These calculated values have been blurred a little, so none is exact.

Modelling P in place of As at the interface of In0.5Al0.5As on In0.5Ga0.5As(001) (1.44×10¹⁴ per cm²) with approximate HSE, one finds that the energy difference ΔE (As site in the bulk-like region of In$_{0.5}$Al$_{0.5}$As minus main interfacial site) is -0.02 eV.
If you need the transition level (3-/4-) above E$_v$ for a vacancy (V$_{\mathrm{Ge}}$) in Ge, approximate r²SCAN gives about 0.62 eV.
Entry for a crystalline MoTaC$_2$ gate electrode on amorphous Al$_2$O$_3$ (remark: a learned potential made the glass): approximate r²SCAN W$_{sep}$ (unrelaxed) = 1.4 J/m2.
In approximate HSE, the metastable transition level (4+/3+) below E$_c$ associated with the F–C complex (F$_{\mathrm{O}}$–C$_{\mathrm{O}}$) in monoclinic HfO$_2$ (P2$_1$/c) is about 2.91 eV.
In this work, the segregation energy per defect for a (10-14) GB in Ru missing one atom each at its spacious site and its tight site at the approximate r2SCAN (Ansatz, on a learned potential's structure, mesh ang: 32) level is about -1.7 eV.
Using approximate r²SCAN, we find that the double acceptor level (-/2-) above E$_v$ for the vacancy–Zr complex (V$_{\mathrm{Hf}}$–Zr$_{\mathrm{Hf}}$) in ferroelectric orthorhombic HfO$_2$ (remark: the host may rearrange around Zr_Hf–v_Hf(-1); Zr_Hf–v_Hf can rearrange into a lower defect) is about 0.59 eV.
For the ΔE vs. main interface site (N site, GaN atomic layer 4) of Te replacing N at the interface between Al$_{0.25}$Ga$_{0.75}$N and the GaN(0001) substrate (2.85×10¹⁴ per cm²), approximate HSE yields 0.03 eV.
Approximate r²SCAN puts the vacancy formation energy for migration of the Al$_{\mathrm{Cu}}$–V$_{\mathrm{Cu}}$ pair in Cu at about 1.32 eV.
Q: What is the approximate r2SCAN+rVV10 with HSE06 band edges CBO (film relative to the substrate) for BaNiO₃(101̄0) on top of Li₂PdO₂(001)? A: about -2.3 eV.
For the Mg–Mg complex (Mg$_{\mathrm{Al}}$–Mg$_{\mathrm{Al}}$) in aluminum nitride AlN, the association energy (> 0 is attractive) for Fermi level at the valence band maximum at the approximate HSE level of theory is 0.29 eV.
Based on approximate HSE, the association energy (> 0 is attractive) for neutral defects for Sr on La's site next to Y on La's site in hexagonal La2O3 (P-3m1) is estimated at 0.2 eV.
Question: For hexagonal BaAgP(10-10)/cubic CdTe(100), what is the CBO (film relative to the substrate) in approximate r2SCAN+rVV10 with HSE06 band edges? Answer: about 0.86 eV.
Using approximate LDA (Quantum ESPRESSO, on a learned potential's structure), we find that the segregation energy per defect for a (10-15) grain boundary in ruthenium with oxygen occupying interstitial position 1 is about -2.68 eV.
The approximate r²SCAN result for the 3D migration barrier of B interstitial migration in fluorite-type CaF$_2$ (Fm-3m, singly negative, unpaired electrons: 2) is about 1.04 eV.
Checked the approximate HSE donor level (+/0) above E$_v$ for the Ti–P complex (Ti$_{\mathrm{Si}}$–P$_{\mathrm{Si}}$) in 4H-SiC and got 2.91 eV.
